Surrogate-model predictions

formula; symmetry; system; functional; remark; result
C; -; O in interstitial configuration in the 0 charge state, diamond-cubic; surrogate HSE06; -; migration barrier 3.69 eV
monoclinic Ga2O3; -; Si substituting for Ga next to the F_i defect; ML-HSE06; shallow levels aren't counted; +1/0 level relative to the VBM 0.94 eV
wurtzite AlN; -; interstitial Cr with the N interstitial as its nearest neighbour; ML-HSE06; -; binding energy (positive if they attract) (Cr_i(+1) + N_i(0) → Cr_i–N_i(+1)) 2.1 eV
InP; F-43m; Ti interstitial in the +1 charge state, zinc-blende; ML-estimated HSE06; -; hopping barrier for long-range diffusion 1.34 eV
bulk 2H-MoS2; -; empty S lattice site directly beside the Te_S substitutional defect; surrogate HSE06; -; neutral binding energy 0.23 eV
alpha-Al2O3; R-3c; Be interstitial paired with interstitial Co at nearest-neighbour distance; ML-estimated HSE06; shallow levels aren't counted; thermodynamic charge transition level (+1/0) from the valence band 6.79 eV
α-quartz SiO2; -; complex of aluminum replacing a silicon atom and calcium on the silicon site; ML-predicted HSE06; -; binding energy (positive if they attract) (Fermi level at the conduction band's bottom) -1.99 eV
bulk hexagonal BN; -; molybdenum replacing a boron atom next to interstitial copper; ML-estimated HSE06; shallow levels aren't counted; transition level above valence band (+2/+1) 2.02 eV
Si3N4; P63/m; Ti_int, q = +4, β-phase; ML-predicted r2SCAN; -; energy barrier for diffusion (excluding formation) 0.62 eV
InGaZnO4; P2/m; W occupying one Zn site immediately neighbouring one Ga atom in place of a host Zn atom, an ordered alloy; estimated HSE06; shallow levels aren't counted; +5/+4 level relative to the VBM 1.25 eV
zinc-blende ZnS; -; Co(i) in the +1 charge state; ML-estimated r2SCAN; -; migration barrier 0.61 eV
monoclinic HfO2; -; complex of Lu substituting for Hf and a N_O substitution; estimated HSE06; -; equilibrium binding energy at the conduction band's bottom -0.42 eV
orthorhombic Si2N2O; -; vacant N site paired with interstitial Cl; estimated HSE06; shallow levels aren't counted; +2/+1 level, VBM-referenced 1.21 eV
wurtzite GaN; P63mc; Y at a site normally held by Ga immediately neighbouring the Ca-on-Ga substitution; ML-predicted HSE06; -; binding energy (attraction positive) for Ca_Ga(+1) + Y_Ga(0) → Ca_Ga–Y_Ga(+1) 0.07 eV
tetragonal ZrO2; -; interstitially diffusing Al in the +1 charge state; ML-r2SCAN; -; activation energy for migration 1.8 eV
zinc-blende GaSb; -; extra Mn atom between lattice sites as a nearest neighbour of In at a site normally held by Ga; ML-HSE06; -; binding energy at E_F = the conduction band's bottom 0.1 eV